Estimates from a network trained on simulations for known or invented materials (not first-principles results)

At the ML-r2SCAN+rVV10 with HSE06 band edges level, the cubic ScPd3(100)/hexagonal perovskite Ba5Nb4O15(0001) interface (remark: this method failed a lab check) shows a barrier height ΦBn of 0.24 eV.